Machine-learning estimates, not calculations

Crystal  Functional  Remark  Result
LiGa(100) covered by WB(001)  estimated r²SCAN+rVV10  -  work of separation (WoS) 2.49 J m⁻²
ZnSe(110) covered by ZrGeTe4(010)  estimated r²SCAN+rVV10  -  work of separation (WoS) 0.28 J m⁻²
RuAl(100) covered by V3Ge(100)  estimated r²SCAN+rVV10  -  work of separation (WoS) 5.85 J m⁻²
BiNbO4(100) covered by VTc(110)  estimated r²SCAN+rVV10  this method failed a lab check: work of separation  work of separation (WoS) 2.4 J m⁻²
interface between Cu(111) and FeB-structured TiSi(210)  estimated r²SCAN+rVV10  this method has passed no lab check, and failed one on pairs that react  interfacial cleavage energy 2.88 J m⁻²
Hf(0001) covered by PdTe(10-10)  estimated r²SCAN+rVV10  -  work of separation (WoS) 3.18 J m⁻²
P6/mmm NdGa2(0001) on Pnma NiGe(001)  estimated r²SCAN+rVV10  -  work of separation (WoS) 2.66 J m⁻²
Nb2Se(001) covered by ScAs(100)  estimated r²SCAN+rVV10  -  work of separation (WoS) 0.85 J m⁻²
Mn2Au(110) covered by Li(111)  estimated r²SCAN+rVV10  -  work of separation (WoS) 1.91 J m⁻²
tetragonal PbTiO3(100) covered by Nb6C5(021)  estimated r²SCAN+rVV10  this method failed a lab check: work of separation  work of separation (WoS) 2.05 J m⁻²
Nb3B2(110) covered by Ta2Ni(110)  estimated r²SCAN+rVV10  -  work of separation (WoS) 5.47 J m⁻²
Zn(0001) on NaF(001) (rock salt structure)  estimated r²SCAN+rVV10  this method failed a lab check: a work of adhesion's change between two substrates  interfacial cleavage energy 0.34 J m⁻²
CuBSe2(103) covered by TbHg(110)  estimated r²SCAN+rVV10  this method failed a lab check: work of separation  work of separation (WoS) 1.9 J m⁻²
Pt(111) on Ti-ended Ti3SiC2(0001) (312 MAX structure)  estimated r²SCAN+rVV10  this method has passed no lab check, and failed one on pairs that react  interfacial cleavage energy 6.2 J m⁻²
Mo2N(101) covered by Ni2In3(01-11)  estimated r²SCAN+rVV10  -  work of separation (WoS) 3.3 J m⁻²
Sr(001) on NbC(001) (rock salt structure)  estimated r²SCAN+rVV10  this method has passed no lab check, and failed one on pairs that react  interfacial cleavage energy 1.38 J m⁻²
ScAl3(100) covered by HoTl(100)  estimated r²SCAN+rVV10  -  work of separation (WoS) 2.47 J m⁻²
PaN(100) covered by Y3Ge5(011)  estimated r²SCAN+rVV10  -  work of separation (WoS) 1.83 J m⁻²
LiO(0001) covered by IrGe4(0001)  estimated r²SCAN+rVV10  this method failed a lab check: work of separation  work of separation (WoS) 2.03 J m⁻²
Ta2N(0001) covered by MgB2(0001)  estimated r²SCAN+rVV10  -  work of separation (WoS) 8.92 J m⁻²
PbSe(110) covered by LaRh(010)  estimated r²SCAN+rVV10  this method failed a lab check: work of separation  work of separation (WoS) 1.23 J m⁻²
P21/m TaSe3(10-1) on Cmce LaOS(110)  estimated r²SCAN+rVV10  this method failed a lab check: work of separation  work of separation (WoS) 0.41 J m⁻²
GeS(100) covered by TaNi2(112)  estimated r²SCAN+rVV10  this method failed a lab check: work of separation  work of separation (WoS) 2.16 J m⁻²
Ba3P2O8(0001) covered by TbZn(110)  estimated r²SCAN+rVV10  this method failed a lab check: work of separation  work of separation (WoS) 0.64 J m⁻²